* ordered Ca0.5Sr0.5F2 (I4/mcm): ML-HSE06, on the structure from r²SCAN+rVV10 electronic permittivity in HSE06 2.15
* YbPdAg2 (Cmcm): ML-DFT-r2SCAN phonon-limited resistivity at 300 K 9.7 μΩ cm
* Mg3In2B2 (P-6m2): ML-DFT-r2SCAN estimated band gap 0.00 eV
* AcNi2Br6 (P6/mmm), (10-11)-oriented surface: ML-DFT-r2SCAN surface energy 0.14 J/m²
* amorphous Zr–N–H (82 at.% Zr, 10 at.% N and 8 at.% H, 2.191 g/cm3): ML-r²SCAN+rVV10 (remark: a learned potential made the glass) Young's modulus 88 GPa
* cubic Mg3N2, Mg diffusion via vacancies, ion charge: 2, path: the easiest: ML-r²SCAN on a learned potential's paths migration barrier 0.91 eV
* interface between Rh (111) and orthorhombic perovskite-type CaZrO3 (001): ML-r²SCAN+rVV10 (remark: this method failed a lab check) work of separation 1.54 J/m²
* KBi(SeO3)2 (Pnma): ML-DFT-r2SCAN hole mass 2.74 m_e
* Al0.7Si0.3O1.2N0.3 on a Ge substrate: ML-r²SCAN with hybrid band edges (remark: a learned potential made the glass; this method failed a lab check) electron barrier 2.99 eV
* Bi4TaO4(AsO4)3 (P-4): ML-r²SCAN+rVV10 bulk modulus 89 GPa
* Na4Al3Pb3O12I (P-43n), at 300 K: ML-DFT-r2SCAN isotopically pure lattice thermal conductivity 1.98 W/(m K)
* Han purple (BaCuSi2O6) (I4/mmm): ML-DFT-HSE06 electronic permittivity 2.84
* La8Co2S (C2/m), (201) surface: ML-DFT-r2SCAN work function 2.66 eV
* Ge5S(PS4)6 (R-3), (2-1-16)-oriented surface: ML-r²SCAN+rVV10 ionization energy 6.09 eV
* BeTe (110) covered by Cu3TaSe4 (110): ML-r²SCAN+rVV10 with HSE06 band edges valence offset (film less substrate) -0.26 eV
* Ag2Pb2US6 (C2/m): ML-DFT-r2SCAN mean lattice thermal conductivity with one isotope of each element at 300 K by the Boltzmann equation in r2SCAN 0.77 W/(m K)